At the ML-r2SCAN+rVV10 level, ClSbTe in Pmmn, orthorhombic shows an E-modulus of 34 GPa.